Please note that all values here are machine-learned estimates of the indicated method's results, not actual calculations or measurements. Some random noise has been added.

The estimated r2SCAN functional places the segregation energy (final minus initial energy as the dopant leaves the semiconductor interior for the best interface site) for Ru at an interstitial site located at the Si(111)/WNi4 boundary (remark: an idealized interface) at about -1.92 eV.
In the estimated HSE06 description of the nearest-neighbour pair of the Co interstitial and an empty N lattice site in BN (F-43m) (remark: all defects neutral), the pairwise binding energy is 8.0 eV.
We report the estimated r2SCAN interface segregation energy (lowest-energy interface site minus semiconductor bulk site) for a substitutional Te atom sitting between the W (bcc) film and the Si(111) surface (remark: an idealized interface) as -1.57 eV.
In this work, the neutral binding energy (referenced to the two isolated neutral defects, positive if pairing is favoured) for Mn occupying one Sn site and substitutional N on the O site side by side in litharge-type SnO at the estimated HSE06 level is 0.8 eV.
For the O_i defect immediately neighbouring one B atom in an interstitial position in AlN, the neutral complex binding energy expected from estimated HSE06 is 4.43 eV.
